ML-r2SCAN meta-GGA predicts that amorphous Al₀.₄₃Hf₀.₂₂Sr₀.₂₁Y₀.₁₄Ox (remark: a learned potential made the glass) has a dielectric constant κ (static) of 12.8.
ML-HSE06 hybrid DFT predicts that triclinic C₂₄H₃₂FeCl₈O₄ (space group P1̄, no. 2) has an estimated VBM–CBM gap of 3.14 eV.
ML-r2SCAN+rVV10 predicts that trigonal NiTe₂ (0001) on a rhombohedral ScCl₃ (0001) substrate (remark: this method failed a lab check) has a work of separation per unit area of 0.20 J m⁻².
ML-r2SCAN+U gives the (101) face of tetragonal sodium manganese dioxide (space group I4̄2d, no. 122) an ionization potential (IP) of 3.43 eV.
ML-r2SCAN+rVV10 with HSE06 band edges predicts that Rh (001) on an In₂O₃ (112̄0) (corundum structure) substrate has an electron injection barrier of -0.25 eV.
ML-HSE06 hybrid DFT predicts that the (100) face of monoclinic K₃Ta₂S₁₁ (space group C2/c, no. 15) (from the bulk band edges) has an ionization potential (IP) of 5.14 eV.
ML-r2SCAN meta-GGA predicts that Be3Si8Ge4O27 (space group P-31m) has a static εr of 7.3.
ML-r2SCAN meta-GGA gives rhombohedral MgNi₇C₃₂O₃₂ (space group R3, no. 146) a formation energy per atom of -0.65 eV atom⁻¹.
ML-RPBE predicts that the (0001) surface of Ba2Pt (space group R-3m) has a DFT-RPBE adsorption energy E_ads of C of 3.93 eV.
ML-r2SCAN meta-GGA gives orthorhombic ScNb₅CuB₅ (space group Pmmn, no. 59) a bulk elastic modulus of 216 GPa.
ML-PBEsol+U gives triclinic Rb₆CuSi₂O₈ (space group P1̄, no. 2) a static εr of 7.8.
ML-r2SCAN meta-GGA predicts that a single B ↔ Zr site swap in orthorhombic Zr₈U₂BC₇ (space group Imma, no. 74) (charge: 0) has a close anti-site pair energy of 7.39 eV.
ML-HSE06 hybrid DFT gives CsYHf2O6 (space group P2/m) an ion-clamped dielectric constant of 3.25.
ML-r2SCAN meta-GGA gives tetragonal Ca₄AsP₂ (space group I4̄2d, no. 122) a plasma energy of 1.95 eV.
ML-HSE06 hybrid DFT gives the (101̄0) face of hexagonal LiLa₃GeS₇ (space group P6₃, no. 173) (from the bulk band edges) an ionization potential (IP) of 5.84 eV.
ML-HSE06 + SOC predicts that an In₀.₆₈₇₅Al₀.₃₁₂₅As₀.₅₆₂₅P₀.₄₃₇₅/InP heterostructure, coherently strained to (001)-oriented InAs₀.₇₅P₀.₂₅ (remark: this method failed a lab check) has a CBO (InP relative to In₀.₆₈₇₅Al₀.₃₁₂₅As₀.₅₆₂₅P₀.₄₃₇₅) of -0.12 eV.
ML-r2SCAN+rVV10 gives monoclinic RbGa₄PbF₁₅ (space group C2, no. 5) an effective hole mass of 8.5 m0.
ML-r2SCAN+rVV10 gives the (101̄) face of triclinic C₁₇H₁₄N₂O₄ (space group P1̄, no. 2) a surface energy σ of 0.14 J m⁻².
ML-r2SCAN with HSE06 band edges predicts that TiNi/Si (100), with segregated Te (remark: this method failed a lab check) has an electron injection barrier of 0.28 eV.
ML-r2SCAN+rVV10 with HSE06 band edges gives the NbC (100)–monolayer PtTe₂ interface (remark: this method failed a lab check) an electron injection barrier of 0.50 eV.
ML-r2SCAN meta-GGA predicts that CuScZrSe4 (space group Imma) has a bulk elastic modulus of 70 GPa.
ML-r2SCAN+rVV10 predicts that trigonal Cs₆Sn₂O₇ (space group P3̄, no. 147) has a G-modulus of 12.8 GPa.
ML-r2SCAN meta-GGA gives monoclinic Rh₃Ti₂F₁₇ (space group C2, no. 5) a formation energy per atom of -2.60 eV atom⁻¹.
ML-r2SCAN meta-GGA predicts that hexagonal TiGe₂N₄ (space group P6₃mc, no. 186) has a formation energy per atom of -0.56 eV atom⁻¹.